Estimated by a model fitted to DFT

[ML-estimated r2SCAN+rVV10] Cu (111) (Fm-3m) on top of CsO (010) (Immm) (remark: this method failed a lab check: work of separation): work of separation = 0.64 J/m²
[ML-estimated r2SCAN+rVV10] Fm-3m ThP(100) on Pm-3m SrZrO3(100) (remark: this method failed a lab check: work of separation): work of separation = 2.03 J/m²
[ML-estimated r2SCAN+rVV10] MgAu (111) (Pm-3m) on top of HfB2 (10-11) (P6/mmm): work of separation = 2.36 J/m²
[ML-estimated r2SCAN+rVV10] P63/mmc Ru2B3(10-10) on P42/mnm MgF2(110) (remark: this method failed a lab check: work of separation): work of separation = 0.78 J/m²
[ML-estimated r2SCAN+rVV10] LaPd3 (100) (Pm-3m) on top of Ta2B (211) (I4/mcm): work of separation = 4.27 J/m²
[ML-estimated r2SCAN+rVV10] P63/mmc AuSn(0001) on Pm-3n Nb3Au(111): work of separation = 3.48 J/m²
[ML-estimated r2SCAN+rVV10] Fm-3m Rb2O(111) on P21/c As2Se3(010): work of separation = 0.43 J/m²
[ML-estimated r2SCAN+rVV10] P21/c Pd7Se2(001) on Pm-3m LaPb3(100): work of separation = 2.41 J/m²
[ML-estimated r2SCAN+rVV10] Pna21 MgGeN2(010) on R-3c InF3(01-12): work of separation = 2.13 J/m²
[ML-estimated r2SCAN+rVV10] Fm-3m AgCl(100) on Fm-3m PbSe(100): work of separation = 0.55 J/m²
[ML-estimated r2SCAN+rVV10] NbTe2 (20-1) (C2/m) on top of MgPSe3 (0001) (R-3) (remark: this method failed a lab check: work of separation): work of separation = 0.3 J/m²
[ML-estimated r2SCAN+rVV10] HfIr3 (100) (Pm-3m) on top of CaSnO3 (10-14) (R-3) (remark: this method failed a lab check: work of separation): work of separation = 2.44 J/m²
[ML-estimated r2SCAN+rVV10] Pm-3m CsAu(110) on Fm-3m CaS(100): work of separation = 0.47 J/m²
[ML-estimated r2SCAN+rVV10] Hf (0001) (P6_3/mmc) on top of CuAl2 (211) (I4/mcm): work of separation = 3.57 J/m²
[ML-estimated r2SCAN+rVV10] Fm-3m Co(111) on Pm-3m PrCd(111): work of separation = 2.89 J/m²
[ML-estimated r2SCAN+rVV10] HgPo (100) (Fm-3m) on top of ZrO2 (100) (P4_2/nmc) (remark: this method failed a lab check: work of separation): work of separation = 0.54 J/m²
[ML-estimated r2SCAN+rVV10] I4/mcm Ta5Si3(101) on Fm-3m Au(111): work of separation = 3.2 J/m²
[ML-estimated r2SCAN+rVV10] Fm-3m NdTe(100) on P42/n Nb3Si(100): work of separation = 1.99 J/m²
[ML-estimated r2SCAN+rVV10] Ba2ZrO4 (001) (I4/mmm) on top of MgSe2 (100) (Pa-3): work of separation = 0.44 J/m²
[ML-estimated r2SCAN+rVV10] Hf2Ge (112) (I4/mcm) on top of Ta2O5 (100) (C2/c) (remark: this method failed a lab check: work of separation): work of separation = 2.24 J/m²
[ML-estimated r2SCAN+rVV10] Pd4S (100) (P-42_1c) on top of Pt2Ge (10-10) (P-62m): work of separation = 3.28 J/m²
[ML-estimated r2SCAN+rVV10] P4/nmm BaZrN2(001) on C2/m BiS2(10-1): work of separation = 1.18 J/m²
[ML-estimated r2SCAN+rVV10] In (101)/C-terminated antiperovskite-type Ti3AlC (111) interface (remark: this method has passed no lab check, and failed one on pairs that react): work of separation = 2.11 J/m²
[ML-estimated r2SCAN+rVV10] InBi (102) (P4/nmm) on top of Al (100) (Fm-3m): work of separation = 0.8 J/m²